# ML estimates for possibly hypothetical materials (not first-principles results)

* La2O2(SeO3) (space group Pc), O migration by the interstitial mechanism, charge: 2, path: the easiest: ML-HSE06 on a learned potential's paths migration barrier 0.78 eV
* trithorium tetranitride (space group #166): ML-r²SCAN αV/3 at room temperature 8.4 ×10⁻⁶ K⁻¹
* Dy4As3 (dysprosium arsenide) (space group #166): ML-r²SCAN unscreened plasma frequency ωp from the r²SCAN functional 2.39 eV
* CaLa3GaSi3 (calcium lanthanum gallium silicide) (space group #25), (110)-oriented surface: ML-r²SCAN work function 2.90 eV
* La-Zr-Pb compound La5Zr2Pb (space group #123): ML-r²SCAN modulus of rigidity 22.6 GPa
* Ni-Cu-Ga compound Ni2CuGa (space group #123), (212)-oriented surface: ML-r²SCAN work function 4.59 eV
* Cd2ZrS4 (space group I4/mmm): ML-GW (G₀W₀@r2SCAN) predicted VBM–CBM gap 1.14 eV
* RbHfF5 (rubidium hafnium fluoride) (space group #64): ML-r²SCAN valence-band hole effective mass 13.8 m_0